# Estimates from a network trained on simulations for real and hypothetical materials

ML-PBEsol run on Ti9Si2Sb(012) (space group I2_12_12_1) finished: WF = 3.75 eV
ML-r2SCAN with HSE06 band edges run on interface between TaN and SiGe(110) (remark: this method failed a lab check) finished: electron barrier height = 0.77 eV
ML-r2SCAN with HSE06 band edges run on CaZnGe2O6 (space group C2/c), O vacancy, under the most favorable growth conditions for the defect (remark: further charges may be stable) finished: midgap formation energy = 0.51 eV
ML-r2SCAN with HSE06 band edges run on TeO3 (space group P-1), H interstitial, under the most favorable growth conditions for the defect (remark: further charges may be stable) finished: midgap formation energy = -0.51 eV